Values estimated by a neural network for known or invented materials

Compound, Space group, Case, Functional, γ_surf [J m⁻²]
Fe6Ga6ZnMn2Sr4, P1, (111) facet, ML-DFT (r2SCAN), 1.0
Y6O5, C2/m, (10-1) facet, ML-r2SCAN+rVV10, 1.2
Sc2CuBa8, C2/m, (201) facet, ML-r2SCAN+rVV10, 0.4
HZnO3, Pnma, (100) facet, ML-r2SCAN+U, 0.5
Mg2Ca3As2S2, P21/m, (11-1) facet, ML-r2SCAN+rVV10, 0.7
Ru25Pd2Ga7CaC6, P4/mmm, (001) facet, ML-DFT (r2SCAN), 1.4
PtMn3Ge, R-3m, (11-20) surface, ML-DFT (r2SCAN), 1.3
Hg4SeS3, C2, (310) facet, ML-DFT (r2SCAN), 0.2